Surrogate-model predictions

A complex of Cd at a Si site and interstitial F in 4H-SiC was studied in ML-HSE06, where its binding energy for E_F pinned at mid-gap equals 0.11 eV.
Within ML-predicted HSE06, a nearest-neighbor pair of substitutional W on the Hf sublattice and P on the Hf site in ferroelectric orthorhombic HfO2 (remark: shallow levels aren't counted) is found to have an energy of the +3/+2 transition above the valence band top of 3.1 eV.
Vacancy-mediated As diffusion in ZnO (space group P63mc) (wurtzite, on O's site, paired with a vacancy of O, charge -1) was studied in ML-r2SCAN, where its migration barrier equals 2.77 eV.
Within ML-HSE06, the 1NN complex of an interstitial Fe atom with Ti at a site normally held by Al in α-Al2O3 is found to have a binding energy associated with Ti_Al(0) + Fe_i(0) → Ti_Al–Fe_i(0) of 0.75 eV.